Surrogate-model predictions

Pmmn Ag3Sn(001) on I41/amd ScPO4(110) / ML-estimated r2SCAN+rVV10 (remark: this method failed a lab check: work of separation) / ideal work of separation 0.38 J m⁻²
Pm-3m TiRu(110) on R-3m B6As(10-11) / ML-estimated r2SCAN+rVV10 (remark: this method failed a lab check: work of separation) / ideal work of separation 4.59 J m⁻²